# Surrogate-model predictions for known or invented materials

Formula, Space group, Theory, Result
YDyO3 (100), Pnma, ML-r²SCAN, position of filled surface states above the valence band edge 0.275 eV
Rb2Mg7Cd7Te15, P-1, ML-r2SCAN shifted to the HSE06 gap+SOC, ideal PCE at 0.5 μm absorber thickness (direct transitions only) 17.8 %